A fitted model's guesses for possibly hypothetical materials (not simulated directly)

amorphous Al44Y35Hf21 oxide | ML-r²SCAN (remark: a learned potential made the glass) | εs 15
amorphous B47N40Si13 at 2.648 g/cm³ | ML-r²SCAN (remark: a learned potential made the glass) | εs 11
amorphous aluminum scandium oxynitride (Sc/(Al+Sc) = 0.2, N/(N+O) = 0.2) | ML-r²SCAN (remark: a learned potential made the glass) | εs 11
amorphous In0.65Bi0.28Ge0.07O1.53 | ML-r²SCAN (remark: a learned potential made the glass) | εs 19
amorphous Al54Ni38B8 oxide | ML-r²SCAN (remark: a learned potential made the glass) | εs 9
amorphous Al0.49Te0.27La0.24O1.64 | ML-r²SCAN (remark: a learned potential made the glass) | εs 14
amorphous Zn0.52Ge0.34In0.14O1.41 | ML-r²SCAN (remark: a learned potential made the glass) | εs 12
amorphous aluminum magnesium oxynitride (Mg/(Al+Mg) = 0.06, N/(N+O) = 0.16) | ML-r²SCAN (remark: a learned potential made the glass) | εs 9
amorphous silicon-boron-nitrogen-hydrogen (30 at.% Si, 16 at.% B, 47 at.% N and 7 at.% H, mass density 1.827 g cm⁻³) | ML-r²SCAN (remark: a learned potential made the glass) | εs 5.4
amorphous Se0.41As0.36S0.23 | ML-r²SCAN (remark: a learned potential made the glass) | εs 10
amorphous Ta0.62Ge0.25Pb0.13O2.18 | ML-r²SCAN (remark: a learned potential made the glass) | εs 16
amorphous In0.65Ge0.16Sn0.13Zn0.06O1.62 | ML-r²SCAN (remark: a learned potential made the glass) | εs 15
amorphous Te0.35Co0.34S0.31 | ML-r²SCAN (remark: a learned potential made the glass) | εs 21
amorphous Al75N25 at 2.551 g/cm³ | ML-r²SCAN (remark: a learned potential made the glass) | εs 14
amorphous Ga84Ni16 oxide | ML-r²SCAN (remark: a learned potential made the glass) | εs 11
amorphous In0.53Ge0.47O1.73 | ML-r²SCAN (remark: a learned potential made the glass) | εs 12
amorphous Ni72Y28 oxide | ML-r²SCAN (remark: a learned potential made the glass) | εs 15
amorphous Mg0.88B0.07Y0.05O1.06 | ML-r²SCAN (remark: a learned potential made the glass) | εs 10
amorphous Hf0.64Zr0.15Ta0.11Al0.1O2 | ML-r²SCAN (remark: a learned potential made the glass) | εs 19
amorphous silicon yttrium aluminum oxynitride (Y/(Si+Y+Al) = 0.13, Al/(Si+Y+Al) = 0.1, N/(N+O) = 0.45) | ML-r²SCAN (remark: a learned potential made the glass) | εs 8
amorphous Fe56Ti23Nb21 oxide | ML-r²SCAN (remark: a learned potential made the glass) | εs 21
amorphous Ti0.47Ge0.38Nb0.15O2.08 | ML-r²SCAN (remark: a learned potential made the glass) | εs 15
amorphous Zn0.56W0.23Pb0.14In0.07O1.5 | ML-r²SCAN (remark: a learned potential made the glass) | εs 15
amorphous Zr52Zn33Al15 oxide | ML-r²SCAN (remark: a learned potential made the glass) | εs 19
amorphous Sn0.57Si0.24In0.19O1.91 | ML-r²SCAN (remark: a learned potential made the glass) | εs 12
amorphous Te0.73Ge0.15Se0.12 | ML-r²SCAN (remark: a learned potential made the glass) | εs 27
amorphous As36Si3Te61 | ML-r²SCAN (remark: a learned potential made the glass) | εs 25
amorphous Se0.31Te0.27Ti0.22Ge0.2 | ML-r²SCAN (remark: a learned potential made the glass) | εs 21
amorphous Pb0.53Ti0.26Al0.12Si0.09O1.41 | ML-r²SCAN (remark: a learned potential made the glass) | εs 19
amorphous silicon boron oxynitride (B/(Si+B) = 0.21, N/(N+O) = 0.1) | ML-r²SCAN (remark: a learned potential made the glass) | εs 4.0
amorphous Zn0.62Si0.2Ga0.18O1.29 | ML-r²SCAN (remark: a learned potential made the glass) | εs 10
amorphous Si45Al35La20 oxide | ML-r²SCAN (remark: a learned potential made the glass) | εs 9